At the ML-DFT (r2SCAN) level, a Pt₂Si contact to AlN(0001) shows an interfacial energy per unit area (γ_int) of 1.84 J/m^2.

At the ML-DFT (r2SCAN) level, a K contact to β-Ga₂O₃(100) shows an interfacial energy per unit area (γ_int) of -1.24 J/m^2.